Estimated by a model fitted to DFT

ZrSiO4 [I4_1/amd], interstitial vanadium diffusion, zircon-type, doubly positive by surrogate DFT-HSE06 => migration barrier 0.87 eV
hexagonal La2O3 [P-3m1], rhenium substituting for lanthanum next to an iron interstitial by surrogate HSE06 (remark: shallow levels aren't counted) => energy of the 0/-1 transition below the conduction band bottom 0.91 eV
alpha-SnO [P4/nmm], Cd_Sn-N_O pair by ML-estimated HSE06 => stabilization energy of the pair in Cd_Sn(0) + N_O(-1) → Cd_Sn–N_O(-1) 0.08 eV
4H-SiC [P63mc], nearest-neighbour pair of one Ag atom in place of a host C atom and C at an interstitial site by ML-estimated HSE06 (remark: shallow levels aren't counted) => thermodynamic +2/+1 level above the valence band 0.69 eV
baddeleyite (ZrO2), Ba_Zr-Na_Zr pair by ML-predicted HSE06 => complex binding energy with E_F at mid-gap -0.64 eV
alpha-quartz SiO2 [P3221], Be on Si's site next to N on O's site by ML-predicted HSE06 => pair binding energy at total charge 0 2.83 eV
corundum (Al2O3), C on Al's site next to Te on O's site by estimated HSE06 (remark: shallow levels aren't counted) => transition level above valence band (-3/-4) 7.22 eV
bixbyite Sc2O3, single B atom replacing Sc as a nearest neighbour of substitutional N on the O site by estimated HSE06 => binding energy (positive if they attract) (B_Sc(+1) + N_O(+4) → B_Sc–N_O(+5)) 2.13 eV